Task: estimate the ML-r2SCAN+rVV10 result for Ag1 Bi1 Sn1 (P6$_{3}$/mmc, No. 194).
Answer: vibrational free energy at 200 K -37.3 meV atom⁻¹

Task: estimate the ML-r2SCAN result for Al2 La3 Pt4 (C2/m, No. 12).
Answer: vibrational free energy at 200 K -13.9 meV atom⁻¹

Task: estimate the ML-r2SCAN+rVV10 result for Ag1 As1 In1 O5 (P2$_{1}$/m, No. 11).
Answer: vibrational free energy at 200 K 51.6 meV atom⁻¹

Q: What does ML-r2SCAN give for Ge1 O4 Th1 (I4$_{1}$/amd, No. 141)?
A: The vibrational free energy at 200 K is 54.5 meV atom⁻¹.